Rough figures, taken from calculations and perturbed at random.

If you need the electron barrier for 1L HfS2/TiTe2 (remark: this method failed a lab check: a barrier's change between two contacts, against spectra), approximate r2SCAN+rVV10 with HSE06 band edges gives 0.69 eV.
The electron barrier that approximate r2SCAN+rVV10 with HSE06 band edges assigns to LiC(011) covered by Th(100) (remark: this method failed a lab check: a barrier's change between two metals on one substrate) is about 1.47 eV.
The approximate r2SCAN with HSE06 band edges result for the electron barrier of a film of Tl on InGaAs2(110) (remark: this method failed a lab check: a barrier's change between two contacts on one III–V crystal; this method failed a lab check: a barrier's change between two nitrides or other such compounds on Si or Ge) is -0.05 eV.
The approximate r2SCAN with HSE06 band edges electron barrier for a film of YZn on ZnO(0001) (remark: this method failed its lab check) is -0.04 eV.
Note that the approximate r2SCAN with hybrid band edges electron barrier for Ba0.9Sc0.1O1.05/4H-SiC (remark: a learned potential made the glass; this method failed a lab check: barrier for electrons) is about -0.6 eV.
The value we adopt for the approximate r2SCAN+rVV10 with HSE06 band edges electron barrier of CaWO4(001) covered by W(110) is 1.7 eV.
[approximate r2SCAN with HSE06 band edges] The electron barrier for a film of ZrIr3 on Si(111) (remark: this method failed its lab check) is about 0.82 eV.
In the case of Ti0.9Ta0.1O2.05/GaN (remark: a learned potential made the glass; this method failed a lab check: barrier for electrons), the electron barrier from approximate r2SCAN with hybrid band edges is about 0.56 eV.
With exchange and correlation described by approximate r2SCAN+rVV10 with HSE06 band edges, the electron barrier for P63/mmc Re(10-11) on Cmcm Ta3N5(110) (remark: this method failed a lab check: a barrier's change between two metals on one substrate) is about 0.4 eV.
For a system consisting of PbSe(100) covered by tetragonal MoO2(001) (remark: this method failed a lab check: a barrier's change between two metals on one substrate), the approximate r2SCAN+rVV10 with HSE06 band edges electron barrier is 0.05 eV.
What does approximate r2SCAN+rVV10 with HSE06 band edges give for the electron barrier of Ca-terminated CaSnO3(010) covered by Pb(111)? 1.2 eV.
For a film of Nb3Os on H-terminated diamond(110) (remark: this method failed its lab check), the approximate r2SCAN with HSE06 band edges electron barrier is about 4.62 eV.
For the electron barrier for Ag(111) on SiO2(111) (α-cristobalite structure), the approximate r2SCAN+rVV10 with HSE06 band edges value is 5.17 eV.
Applied to a film of HfSi2 on α-Ga2O3(0001) (remark: this method failed its lab check), approximate r2SCAN with HSE06 band edges gives the electron barrier as about 0.2 eV.
